Surrogate-model predictions

Within estimated HSE06 hybrid DFT, the scandium-silver pair (Sc_C–Ag_C) in zinc-blende SiC (remark: shallow levels aren't counted) is found to have a transition level above valence band (0/-1) of 1.34 eV.
Within ML-predicted HSE06 hybrid DFT, a vacancy of O next to interstitial F in monoclinic ZrO2 (P21/c) (remark: shallow levels aren't counted) is found to have a transition level above valence band (0/-1) of 4.38 eV.